Neural-network predictions for known or invented materials

When monoclinic GaAl2GeSiAs3 (space group #4) is calculated with ML-r2SCAN+rVV10 and r2SCAN, the strongest infrared line is 375 cm-1.
When Y2ScInTe6 (space group R3) is calculated with ML-r2SCAN, the strongest infrared line is 165 cm-1.